a-B₂O₃-SiO₂-P₂O₅ (molar ratio 36.1:49.6:14.3) was studied in ML-r²SCAN (remark: a learned potential made the glass), where its DC dielectric constant equals 3.88.
Au(111) bonded to Ca-terminated orthorhombic perovskite-type CaTiO₃(010) was studied in ML-r2SCAN+rVV10 (remark: this method failed a lab check), where its work of separation (WoS) equals 0.80 J m-2.
TlP₂SeS₇ (#1) was studied in ML-r2SCAN and r2SCAN+rVV10, where its static εr equals 12.2.
a-Se₇₇Sb₂₃ was studied in ML-r2SCAN+D3 (remark: a learned potential made the glass), where its ΔEf equals -0.04 eV atom⁻¹.
Within ML-r²SCAN, Nb₃Co/SiO₂ (remark: a learned potential made the glass; this method failed a lab check) is found to have an effective metal work function of 3.93 eV.
Within ML-HSE06, Rb₂CdNiF₆ (rubidium cadmium nickel fluoride) (#225) is found to have a high-frequency relative permittivity of 2.33.
CsH₃Se₂O₈ (#14) was studied in ML-r²SCAN, where its mh equals 20.4 m₀.
amorphous Ge34S66 was studied in ML-r2SCAN+D3 (remark: a learned potential made the glass), where its ΔEf equals -0.27 eV atom⁻¹.